Estimates for ideal, clean interfaces

With ML-r²SCAN+rVV10, we obtain for the cubic SrSe(100)/hexagonal CdSe(101̄0) interface a work of separation of 0.42 J/m².